compound & theory & work of separation without relaxation [J/m^2] \\
\hline
ruthenium(0001)–1L platinum diselenide interface & ML-r2SCAN+rVV10 & 1.9 \\
iridium(110)–1L MoSi$_2$N$_4$ interface & ML-r2SCAN+rVV10 & 0.8 \\